* TaY5Si4 (space group P42/nnm): ML-r2SCAN modulus of elasticity in tension 140 GPa
* Ni3Zn22 (space group C2/m): ML-r2SCAN modulus of elasticity in tension 135 GPa
* KTl3Cr2Fe2F12 (space group P-4m2): ML-r2SCAN modulus of elasticity in tension 72 GPa
* Ba3Sc2O5S (space group P4/mmm): ML-r2SCAN modulus of elasticity in tension 116 GPa